| Crystal | Symmetry | Case | Method | Remark | Result |
|---|---|---|---|---|---|
| SnIn2O5 | Cmcm | Sb_Sn, growth conditions giving the lowest defect formation energy | ML-r2SCAN with HSE06 band edges | further charges may be stable | formation energy with the Fermi level at midgap -1.55 eV |
| Fr3RuO6 | Fm-3m | - | ML-DFT-r2SCAN | - | conduction-band effective mass 4.6 m0 |